* monoclinic KTiTlF6 (space group Cm): ML-r²SCAN static ε_r 13
* tetragonal Mg32CrV7O40 (space group P4/m): ML-r²SCAN static ε_r 10
* monoclinic CuSbAsO6 (space group C2/c): ML-r2SCAN and HSE06 static ε_r 11
* orthorhombic ZnCd2Te3 (space group Cmc21): ML-r2SCAN and r2SCAN+rVV10 static ε_r 10
* LaRhSe (space group P213): ML-r2SCAN and r2SCAN+rVV10 static ε_r 27
* tetragonal Cs3Cd2F7 (space group I4/mmm): ML-r²SCAN static ε_r 9
* monoclinic Si29Ge31 (space group Cm): ML-r²SCAN static ε_r 14
* triclinic Ac5Zn5Ga3Rh2O20 (space group P1): ML-r2SCANh static ε_r 19
* NaAgAs2 (space group Pna21): ML-r2SCAN and r2SCAN+rVV10 static ε_r 14
* orthorhombic TiPN3 (space group I212121): ML-HSE06 static ε_r 24
* hexagonal Si14B9Mo4N3O43 (space group P-6): ML-r²SCAN static ε_r 5.0
* monoclinic Ca5MgO6 (space group C2/m): ML-r²SCAN static ε_r 17